We used a machine-learned model to estimate what the named method would give for every value below; these are not calculations or measurements. Some random noise has been added.

The ML-r²SCAN+rVV10 value of the work of separation after relaxation for Cr(110) on TiB(101) with a sheet density of 1.0e15 chromium atoms per cm² between them (remark: this method has passed no lab check, and failed one on pairs that react) is 4.88 J/m2.
For a vacant site bordered by one As and one Ga in substitutional positions in silicon-I (remark: all defects neutral), ML-HSE06 gives the overall binding energy as 3.13 eV.
For the pair binding energy for neutral defects (positive if bound) of the (Scᵢ + Pt_Al) complex in corundum (aluminum oxide), ML-HSE06 yields 3.9 eV.
The ML-HSE06 number for the incremental interstitial binding energy of a monovacancy with one Sn substituted in its first shell in diamond-cubic germanium with the Pd_i defect attached (remark: all defects neutral) is 2.6 eV.
At the ML-HSE06 level, the binding energy (neutral defects, energy cost of separating the pair) for a substitutional Mo impurity next to a Na interstitial defect (Mo$_{\mathrm{Si}}$–Na$_{\mathrm{i}}$) in Si-I is 1.69 eV.
We report the ML-HSE06 association energy (neutral defects, isolated defects minus complex) for interstitial Hf next to interstitial W in diamond cubic Si (Fd-3m) as about 0.96 eV.
Within ML-HSE06, the Eb (positive means attraction) for neutral pair from neutral constituents for V(Ge)-Hf(i) in diamond-cubic Ge comes to 2.5 eV.
System: TaSi2(10-11) covered first with sulfur at 0.36 monolayer coverage and then with Tl(0001) (remark: this method has passed no lab check, and failed one on pairs that react); functional: ML-r²SCAN+rVV10; separation energy per unit area (after relaxation, impurity kept on the side that minimizes the energy): 0.8 J/m2.
For an interstitial fluorine atom trapped by the BeV cluster in germanium (Ge), we find the ML-HSE06 trapping energy (energy released when the neutral cluster binds one more neutral interstitial) to be 2.6 eV.
For Fe$_\text{Ge}$-Au$_\text{Ge}$ in rutile GeO$_{2}$, ML-HSE06 gives the binding energy E$_{b}$ (neutral pair from neutral constituents, positive means attraction) as 1.1 eV.
